Machine-learning estimates, not calculations

Task: estimate the surrogate r2SCAN+rVV10 result for tetragonal YSi2 (001) on top of LiZn (100).
Answer: separation work 1.93 J m-2

Task: estimate the surrogate r2SCAN+rVV10 result for PrB6 (111) on top of Si (111) (remark: this method failed a lab check: work of separation).
Answer: separation work 1.95 J m-2

Task: estimate the surrogate r2SCAN+rVV10 result for F-43m AlP(100) on F-43m CuI(100).
Answer: separation work 0.66 J m-2

Q: What does surrogate r2SCAN+rVV10 give for 6H SiC (0001)B on top of Zn2SnO4 (101) [spinel (111)]?
A: The separation work is 2.92 J m-2.

Q: What does surrogate r2SCAN+rVV10 give for TmTl (100) on top of HoHg (110)?
A: The separation work is 2.18 J m-2.

Task: estimate the surrogate r2SCAN+rVV10 result for Ra (110) on top of ZrNi3 (10-11).
Answer: separation work 2.08 J m-2

Q: What does surrogate r2SCAN+rVV10 give for monoclinic HfZrO4 (001) [ferroelectric hafnia (100)] on top of hexagonal CdSe (11-20)?
A: The separation work is 0.83 J m-2.

Q: What does surrogate r2SCAN+rVV10 give for Mo (110) on top of SrS2 (112) (remark: this method failed a lab check: work of separation)?
A: The separation work is 2.96 J m-2.